Estimates, from a fitted model

For each compound: ML-estimated optical refractive index; ML-estimated volume per atom V₀ [Å³]; ML-estimated formation enthalpy [eV/atom]
Ca2MnV2(H2O5)2 = 1.9 10.84 -2.24
CdH12N2Br4O2 = 1.7 13.09 -0.78
K0.9Na0.1FeS2O8 (space group C2/m) = 1.7 13.55 -1.76
BaMg2O3 = 1.9 13.33 -3.02
KGaSi2O6 = 1.6 12.82 -2.84
SrH4Br2O2 = 1.7 15.21 -1.55
CoAsF8 = 1.4 13.27 -2.13
BaTbGaO4 = 1.9 14.99 -3.15
Sr2SiGe2O8 = 1.7 14.03 -2.80
Cd0.9Mg0.1O = 2.2 13.52 -1.47
KSbH2O4 = 1.7 12.09 -1.56
LiAg(CN)2 = 1.7 16.72 0.08
Ca0.3443Ni0.0607Sr0.336Ba0.259F2 = 1.4 15.23 -4.04
CsSb1.25Ta0.75PO8 = 1.8 16.18 -2.34
CuSnSO5 = 1.8 13.19 -1.41
Cs2KInBr6 = 1.7 37.3 -1.73
K5CoHO4 = 1.7 18.48 -1.44
NaAl(GeO3)2 = 1.7 10.94 -2.42
KAl0.06Sc0.94F4 (space group Pnma) = 1.4 14.86 -3.88
Mg0.42Mn0.58GeN2 = 2.3 11.91 -0.57
Cs3P1.63Bi0.37Cl9 = 1.9 31.1 -1.49
Zn5Tm2Te8 = 3.2 28.6 -0.85
Cr3Ni2H2O12 = 2.1 11.70 -1.51
PbMg0.4Nb0.6O3 = 2.5 13.20 -2.27
H8SnBr6N2 = 1.8 17.50 -0.61
KNa2AsO4 = 1.6 14.80 -2.00
SrCa9Hf4Se18 = 2.6 26.7 -1.94
Sr3Ga2H12O12 = 1.6 9.83 -1.76
CsFO2Se = 1.6 20.5 -1.69
PbI4 = 2.9 44.2 -0.32
Na4FeTe2H5O12 = 1.7 10.88 -1.47
AlNa4BeTi4IO12 = 1.9 14.96 -2.87